crystal & space group & case & method & remark & result \\
\hline
amorphous Se-As-P (15 at.% As and 10 at.% P, balance Se) & - & - & ML-r2SCAN with HSE06's shift & a learned potential made the glass; this method failed a lab check & predicted optical band gap (Tauc) 1.51 eV \\
In0.6875Ga0.3125P/Al0.9375Ga0.0625As on AlP(110) & - & - & ML-HSE06 with spin–orbit coupling & this method failed a lab check & VBO (first layer relative to the second layer) 0.16 eV \\
Mg3Sb2 & P-3m1 & interstitial H & ML-DFT-HSE06 & further charges may be stable & transition level ε(+/0) measured from the VBM 0.34 eV \\
Sn2Pa2O7 & Fd-3m & (210) surface & ML-r2SCAN+rVV10 & - & surface formation energy 0.82 J m⁻² \\